Surrogate-model predictions

Formula; Space group; Case; Theory; Migration barrier [eV]
3C-SiC; -; Ta diffusing interstitially, q=0; ML-predicted DFT-HSE06; 1.61
bixbyite Y2O3; -; diffusion of the B_Y-Va_Y complex, q=-3; ML-estimated DFT-HSE06; 2.4
Ga2O3; C2/m; H migration by the interstitial mechanism, β-phase, charge -1; ML-predicted DFT-r2SCAN; 0.99
TiN; -; vacancy-assisted diffusion of substitutional Au on N sites; ML-estimated DFT-r2SCAN; 3.61
bixbyite Sc2O3; -; diffusion of the Re_Sc-Va_Sc complex, q=+1; estimated DFT-r2SCAN; 3.06
HfSiO4; I41/amd; Co migration by the interstitial mechanism, zircon-type, charge +2; ML-DFT-r2SCAN; 0.58
garnet Al5Y3O12; -; Fe diffusing interstitially, q=0; estimated DFT-HSE06; 0.49
fcc Ir; -; diffusion of the W_Ir-Va_Ir complex; estimated DFT-r2SCAN; 2.61
bixbyite In2O3; -; Pt diffusing interstitially, q=0; surrogate DFT-r2SCAN; 1.38
α-quartz SiO2; -; H diffusing interstitially, q=+1; ML-predicted DFT-r2SCAN; 0.54
zincblende AlAs; -; C diffusing interstitially, q=-1; ML-DFT-HSE06; 1
tetragonal ZrO2; -; Bi diffusing interstitially, q=+1; ML-estimated DFT-HSE06; 1.43
wurtzite ZnO; -; Mn diffusing interstitially, q=+4; ML-estimated DFT-r2SCAN; 1.22
hexagonal La2O3; -; Co diffusing interstitially, q=+2; estimated DFT-r2SCAN; 0.97
zincblende ZnTe; -; Sr diffusing interstitially, q=+2; estimated DFT-r2SCAN; 1.26
ordered zincblende GaInAs2; -; diffusion of the Si_As-Va_As complex, q=+2; ML-predicted DFT-HSE06; 2.09
ordered ferroelectric ZrHfO4; -; Mg diffusing interstitially, q=0; ML-predicted DFT-HSE06; 1.74
diamond-cubic Ge; -; diffusion of the Ag_Ge-Va_Ge complex, q=-2; ML-estimated DFT-r2SCAN; 1.07
CdTe; F-43m; Ru migration by the interstitial mechanism, zinc-blende, charge +2; ML-estimated DFT-HSE06; 0.96
wurtzite GaN; -; diffusion of the Re_Ga-Va_Ga complex, q=-3; ML-DFT-r2SCAN; 2.57
wurtzite BeO; -; Ti diffusing interstitially, q=+1; ML-DFT-r2SCAN; 1.5
bulk 2H-MoS2; -; Al diffusing interstitially, q=+3; estimated DFT-r2SCAN; 1.17
orthorhombic Si2N2O; -; F diffusing interstitially, q=+1; surrogate DFT-r2SCAN; 1.38
rhombohedral YOF; -; As diffusing interstitially, q=-1; ML-estimated DFT-r2SCAN; 1.23
ZnSe; F-43m; Nb migration by the vacancy mechanism, zinc-blende, on Zn's site, paired with a vacancy of Zn, charge +1; ML-DFT-r2SCAN; 1.69
zincblende ZnS; -; diffusion of the W_Zn-Va_Zn complex, q=0; ML-estimated DFT-HSE06; 1.93
tetragonal SnO; -; Mo diffusing interstitially, q=+4; ML-estimated DFT-r2SCAN; 1.22
hexagonal BN; -; Cd diffusing interstitially, q=+2; estimated DFT-HSE06; 0.32
HfO2; P21/c; As migration by the interstitial mechanism, monoclinic, charge +5; ML-predicted DFT-r2SCAN; 2.77
corundum Al2O3; -; Ba diffusing interstitially, q=+2; ML-estimated DFT-r2SCAN; 3.35
fluorite-type CaF2; -; Hf diffusing interstitially, q=+4; ML-estimated DFT-r2SCAN; 2.85
rutile TiO2; -; P diffusing interstitially, q=+1; ML-estimated DFT-r2SCAN; 1.19